These calculated values have been blurred a little, so none is exact

compound & symmetry & system & theory & remark & result \\
\hline
quartz (silicon dioxide) & P3221 & gallium incorporated on the silicon sublattice paired with a sodium interstitial defect & approximate DFT-HSE06 & the host may rearrange around Ga_Si–Na_i(-2); Ga_Si–Na_i(-2) may not be converged; some electrons of Ga_Si–Na_i(-2) may be the host's own; the host may rearrange around Na_i(-1) & binding energy E_b (energy cost of separating the pair) for Ga_Si^{-} + Na_i^{-} -> (Ga_Si-Na_i)^{2-} 0.31 eV \\
wurtzite GaN & P63mc & Zn on Ga's site next to a vacancy of Ga & approximate DFT-HSE06 & Zn_Ga–v_Ga(+1) can rearrange into a lower defect; the host may rearrange around Zn_Ga–v_Ga(+1); Zn_Ga–v_Ga(0) can rearrange into a lower defect; the host may rearrange around Zn_Ga–v_Ga(0); Zn_Ga–v_Ga can rearrange into a lower defect & (+/0) thermodynamic transition level below the conduction band edge 2.14 eV \\
C & Fd-3m & B on C's site next to Ge on C's site & approximate DFT-HSE06 & - & binding energy E_b (energy cost of separating the pair) for B_C^{-} + Ge_C^{0} + 2 h⁺ -> (B_C-Ge_C)^{+} 1.22 eV \\
θ-aluminium oxide & - & migration of the Fe_Al–V_Al pair, 3- charge state, unpaired electrons: 5 & approximate DFT-HSE06 & - & [0 1 0] migration barrier 2.55 eV \\
2H-tungsten(IV) selenide & - & oxygen incorporated on the selenium sublattice paired with rhenium incorporated on the tungsten sublattice & approximate DFT-HSE06 & - & (0/-) thermodynamic transition level above the valence band edge 1.46 eV \\
elemental silicon-I & - & boron at a substitutional site paired with a fluorine interstitial defect & approximate DFT-HSE06 & - & binding energy E_b (energy cost of separating the pair) for B_Si^{-} + F_i^{+} -> (B_Si-F_i)^{0} 0.22 eV \\
monoclinic HfO2 & P21/c & C on O's site next to Ti on Hf's site & approximate DFT-HSE06 & - & binding energy E_b (energy cost of separating the pair) for C_O^{2+} + Ti_Hf^{0} -> (C_O-Ti_Hf)^{2+} 1.57 eV \\
rhombohedral lithium metatantalate & - & interstitial manganese (Mn_i) diffusion, 3+ charge state, unpaired electrons: 4 & approximate DFT-r2SCAN & - & migration energy barrier E_m parallel to the (0 0 1) plane 1.75 eV \\
zircon-type hafnium orthosilicate & - & phosphorus incorporated on the silicon sublattice paired with titanium incorporated on the hafnium sublattice & approximate DFT-HSE06 & - & (-/2-) thermodynamic transition level below the conduction band edge 1.65 eV \\
monoclinic zirconium oxide & - & nitrogen incorporated on the oxygen sublattice paired with yttrium incorporated on the zirconium sublattice & approximate DFT-HSE06 & - & binding energy E_b (energy cost of separating the pair) for neutral defects 1.92 eV \\
ZB gallium(III) arsenide & - & arsenic on the gallium site paired with arsenic on the gallium site & approximate DFT-HSE06 & - & binding energy E_b (energy cost of separating the pair) for As_Ga^{+} + As_Ga^{2+} -> (As_Ga-As_Ga)^{3+} -0.4 eV \\
beta-trisilicon tetranitride & - & aluminum incorporated on the silicon sublattice paired with carbon incorporated on the nitrogen sublattice & approximate DFT-HSE06 & - & (-/2-) thermodynamic transition level above the valence band edge 2.73 eV \\
alpha-germanium & - & arsenic at a substitutional site paired with arsenic at a substitutional site & approximate DFT-HSE06 & - & binding energy E_b (energy cost of separating the pair) for As_Ge^{+} + As_Ge^{+} + 2 e⁻ -> (As_Ge-As_Ge)^{0} 0.59 eV \\
ordered ferroelectric Hf0.5Zr0.5O2 & - & interstitial antimony (Sb_i) diffusion, 5+ charge state & approximate DFT-HSE06 & The r2SCAN search in the smaller supercell gave a path whose top lies 0.3 eV above this path's highest saddle in that same cell; In r2SCAN the search met a form with two or more host atoms on other elements' sites, 2.4 eV under the path's top & migration energy barrier E_m parallel to the (0 1 0) plane 2.83 eV \\
4H-carborundum & - & nitrogen incorporated on the carbon sublattice paired with oxygen incorporated on the carbon sublattice & approximate DFT-HSE06 & - & (+/-) thermodynamic transition level below the conduction band edge 0.13 eV \\
fcc platinum & - & migration of the In_Pt–V_Pt pair & approximate DFT-r2SCAN & - & migration barrier for 3D percolation 1.53 eV \\